Estimated by a model fitted to DFT

HfO2, Ag atom at an interstitial site in the 0 charge state, monoclinic; ML-predicted HSE06; energy barrier for diffusion (excluding formation) 2.06 eV